Estimated by a model fitted to DFT

Crystal; Functional; Remark; Work of separation W_sep [J m-2]
Fm-3m Cu(111) on Pm-3m LaCd(111); estimated r2SCAN+rVV10; -; 2.24
Lu₂Si₂O₇(010) [C2/m]/CaF₂(111) [Fm3̄m] stack; estimated r2SCAN+rVV10; -; 1.06
IrO₂(100) [P4₂/mnm]/BaAg₂(112) [Imma] stack; estimated r2SCAN+rVV10; -; 2.72
LaRh₂(111) [Fd3̄m]/FePt(100) [P4/mmm] stack; estimated r2SCAN+rVV10; -; 3.12
C2/m As2Te3(100) on I-42m NiSi3P4(100); estimated r2SCAN+rVV10; -; 0.5
ZrGe(010) [Pnma]/MoC(101̄0) [P6̄m2] stack; estimated r2SCAN+rVV10; -; 3.39
ErMg(111) [Pm3̄m]/LaGaO₃(110) [Pnma] stack; estimated r2SCAN+rVV10; this method failed a lab check: work of separation; 2.67
GeO₂(110) [P4₂/mnm]/InAs(110) [F4̄3m] stack; estimated r2SCAN+rVV10; -; 0.92
P6422 TaSi2(10-10) on P6/mmm AlB2(10-11); estimated r2SCAN+rVV10; -; 3.04
FeNi₃(100) [Pm3̄m]/BeSe(110) [F4̄3m] stack; estimated r2SCAN+rVV10; this method failed a lab check: work of separation; 1.78
Cu₃Sn(100) [Pmmn]/Mo₅Si₃(101) [I4/mcm] stack; estimated r2SCAN+rVV10; -; 3.06
TiO(001) [C2/m]/LiPd(0001) [P6̄m2] stack; estimated r2SCAN+rVV10; -; 2.61